compound; space group; theory; remark; result
Cu11In; I41/amd, tetragonal; ML-r2SCAN; -; interband ε2 (1.25 eV) 5.29
Cu(001) on Na2O(110); -; ML-r2SCAN+rVV10; this method failed a lab check; contact angle 116 degrees
LaY3Sc8FeGe2; C2/m, monoclinic; ML-r2SCAN; -; Curie Weiss temperature 83 K
amorphous Ni53Ga39Nb8; -; ML-r2SCAN; a learned potential made the glass; mean coordination 11.8